ML-r²SCAN+rVV10 gives the (110) surface of monoclinic Nb1 Ni3 Se5 [C2/m] a specific surface energy of 0.5 J m⁻².

ML-r2SCAN gives monoclinic Ga1 Ge2 Na1 O6 [C2/c] a lattice contribution to the thermal conductivity at 300 K (directional average, single isotope per element, r2SCAN + BTE) of 4 W/(m K).